Properties predicted by machine learning.

## Cs2HgSnTe4 (I-42m)
ML-r2SCAN and r2SCAN+rVV10 results
ionic contribution to the dielectric constant: 3.82

## GaSc2N3 (Cc, #9)
ML-r²SCAN results
ionic contribution to the dielectric constant: 8.0

## SbAsO3 (P21/c)
ML-r2SCAN and r2SCAN+rVV10 results
ionic contribution to the dielectric constant: 5.2

## CsMnP (P4/nmm, #129)
ML-r2SCAN and HSE06 results
ionic contribution to the dielectric constant: 4.11

## BaCaP4O12 (P21/c, #14)
ML-r²SCAN results
ionic contribution to the dielectric constant: 4.26

## Ag4TiTe4 (I-42m, #121)
ML-r2SCAN and r2SCAN+rVV10 results
ionic contribution to the dielectric constant: 1.27

## Cs2MnY2O6Br2 (Cmm2, #35)
ML-r2SCAN+U and HSE06 results
ionic contribution to the dielectric constant: 6.3

## Fe3Te2Se (Cmm2, #35)
ML-r2SCAN and r2SCAN+rVV10 results
ionic contribution to the dielectric constant: 1.47